radium tin telluride (RaSn₂Te₃) (space group P-3m1) | ML-r2SCAN+rVV10 shifted to the HSE06 gap | refractive index at 589 nm 5.42
La₃U₂Zn₃In₇Ru₈ (space group P3m1) | ML-r2SCAN meta-GGA | reflectance (550 nm) 53.9 %
AlP (space group F-43m), Cr on Al's site | ML-HSE06 hybrid DFT (remark: further charges may be stable) | transition level below conduction band (0/-1) 0.72 eV
intermetallic Ca₅Al₄ (space group P-1) | ML-r2SCAN meta-GGA | elastic constant (C11) 62 GPa
intermetallic MgPt₂ (space group Fd-3m) | ML-r2SCAN meta-GGA | volume 16.9 Å³ per atom
Sc3Co2Hg3 (space group C2/c) | ML-r2SCAN meta-GGA | states at Fermi level 0.541 per eV per atom
Mo3W9Se16S6O2 (space group P-1), (001) surface | ML-r2SCAN+rVV10 | predicted gap at face 0.87 eV
Zr3Ir2Zn (space group Cmmm) | ML-r2SCAN meta-GGA | permittivity at 633 nm (ε1) -4.9
tetragonal W₂B(101)/trigonal HfS₂(0001) junction | ML-r2SCAN+rVV10 | interface dipole -0.79 eV
ordered MgTe₀.₇₅S₀.₂₅ (space group Pmn2₁) | ML-r2SCAN+rVV10 | gap slope with pressure 89 meV/GPa
lanthanum palladium phosphide (LaPd₂P₂) (space group I4/mmm) | ML-r2SCAN meta-GGA | reflectance (650 nm) 45.0 %
MnIn₃₁As₃₁Te (space group R3m) | ML-r2SCAN+rVV10 | largest atomic moment 4.3 μB
sodium hafnium zirconium antimonide (NaHf₃Zr₃Sb₃) (space group C2/m) | ML-r2SCAN meta-GGA | cohesive energy 5.03 eV/atom
CaGa₂GeN₄ (space group I-42m), (1 0 1) surface plane, from the bulk band edges | ML-HSE06 hybrid DFT | electron affinity 1.50 eV
molybdenum carbide (Mo₁₁C₁₆) (space group R-3m) | ML-r2SCAN meta-GGA | largest atomic moment 0.237 μB
yttrium aluminum cobalt silicide (Y₂Al₃Co₄Si₂) (space group Cmce) | ML-r2SCAN meta-GGA | Debye temperature 503 K